Estimated by a model fitted to DFT

According to ML-r2SCAN, Au migration by the interstitial mechanism in Al2O3 in C2/m (θ-phase, charge +3) has a migration barrier of 1.23 eV.
According to ML-HSE06, interstitial La (Laᵢ) diffusion in hexagonal beryllium oxide in No. 186 (wurtzite, q = +3) has a migration barrier of 2.8 eV.
According to surrogate HSE06, V_{C}-mediated Ca_{C} diffusion in cubic carbon in No. 227 (diamond-cubic, q = -4) has a migration barrier of 8.01 eV.
At the surrogate r2SCAN level, interstitial Co (Coᵢ) diffusion in hexagonal zinc oxide in No. 186 (wurtzite, q = +3) shows a migration barrier of 1.21 eV.
According to ML-estimated r2SCAN, Pd migration by the interstitial mechanism in AlAs in F-43m (zinc-blende, charge 0) has a migration barrier of 0.5 eV.
According to estimated r2SCAN, V_{C}-mediated Y_{C} diffusion in cubic silicon carbide in No. 216 (3C, q = -1) has a migration barrier of 5.13 eV.
At the surrogate HSE06 level, interstitial Au (Auᵢ) diffusion in cubic cadmium telluride in No. 216 (zinc-blende, q = +1) shows a migration barrier of 0.47 eV.
According to surrogate HSE06, interstitial Pd (Pdᵢ) diffusion in tetragonal zirconia in No. 137 (tetragonal, q = +2) has a migration barrier of 2.02 eV.
At the ML-predicted r2SCAN level, Sb migration by the interstitial mechanism in ZrSiO4 in I41/amd (zircon-type, charge +1) shows a migration barrier of 0.56 eV.
At the ML-estimated r2SCAN level, interstitial He (Heᵢ) diffusion in orthorhombic disilicon dinitride oxide in No. 36 (orthorhombic, q = -2) shows a migration barrier of 0.86 eV.
At the ML-estimated r2SCAN level, Ga migration by the vacancy mechanism in NiSi in Pnma (orthorhombic, on Si's site, paired with a vacancy of Si) shows a migration barrier of 1.71 eV.
According to surrogate HSE06, V_{As}-mediated Cl_{As} diffusion in cubic gallium arsenide in No. 216 (zinc-blende, q = +3) has a migration barrier of 2.34 eV.